1. Ba₄Te₃S (space group P2/c), neutral sulfur vacancy (VS), sulfur-rich environment: ML-r²SCAN+rVV10 formation energy 5.14 eV